Values estimated by a neural network for possibly hypothetical materials.

With ML-r²SCAN with hybrid band edges, we obtain for amorphous Si0.9Al0.1O1.19N0.51 on Ga2AsSb (remark: a learned potential made the glass; this method failed a lab check) an electron barrier of 3.6 eV.
Calculations on a-ErO1.09N0.27/4H-SiC with ML-r²SCAN with hybrid band edges (remark: a learned potential made the glass; this method failed a lab check; 4f levels left out) yield an electron barrier of -0.3 eV.
Calculations on a-Zr0.7Nd0.3O1.85/4H-SiC with ML-r²SCAN with hybrid band edges (remark: a learned potential made the glass; this method failed a lab check; 4f levels left out) yield an electron barrier of 0.3 eV.
Calculations on a-InO0.91N0.39/4H-SiC with ML-r²SCAN with hybrid band edges (remark: a learned potential made the glass; this method failed a lab check) yield an electron barrier of -1.8 eV.
With ML-r²SCAN with hybrid band edges, we obtain for a-Si3N4/gallium phosphide (remark: a learned potential made the glass; this method failed a lab check) an electron barrier of 1.6 eV.
Calculations on a-Mg0.6Zr0.4O1.4/1L molybdenum disulfide with ML-r²SCAN with hybrid band edges (remark: a learned potential made the glass; this method failed a lab check) yield an electron barrier of 2.9 eV.
With ML-r²SCAN with hybrid band edges, we obtain for amorphous Hf0.7B0.3O1.13N0.48 on GaN (remark: a learned potential made the glass; this method failed a lab check) an electron barrier of 1.6 eV.
Calculations on amorphous Al0.5Si0.5N1.17 on InP with ML-r²SCAN with hybrid band edges (remark: a learned potential made the glass; this method failed a lab check) yield an electron barrier of 2.2 eV.
With ML-r²SCAN with hybrid band edges, we obtain for amorphous Si0.8Al0.2O1.63N0.18 on GaN (remark: a learned potential made the glass; this method failed a lab check) an electron barrier of 3.8 eV.
Calculations on a-Ga0.8Si0.2O1.16N0.29/Ge7Sn with ML-r²SCAN with hybrid band edges (remark: a learned potential made the glass; this method failed a lab check) yield an electron barrier of 1.3 eV.
Calculations on a-Ba0.8La0.2O1.1/gallium nitride with ML-r²SCAN with hybrid band edges (remark: a learned potential made the glass; this method failed a lab check) yield an electron barrier of 0.9 eV.
Calculations on a-Hf0.7P0.3O2.15/4H-SiC with ML-r²SCAN with hybrid band edges (remark: a learned potential made the glass; this method failed a lab check) yield an electron barrier of 1.8 eV.